At the ML-r2SCAN+U level, orthorhombic MnNb8CuS2O22 in Immm (at 300 K) shows an isotopically pure lattice thermal conductivity of 2.9 W/(m K).

According to ML-r2SCAN meta-GGA, a ZrCr2 contact on BeTe(110) has an interfacial energy γ of 0.4 J/m².

According to ML-r2SCAN+rVV10, glassy aluminum silicon oxynitride (Si/(Al+Si) = 0.05, N/(N+O) = 0.45) (remark: a learned potential made the glass) has a formation energy of -2.3 eV/atom.

According to ML-r2SCAN meta-GGA, Sr3UN4 in P2/c has an ε_elec from r2SCAN of 6.4.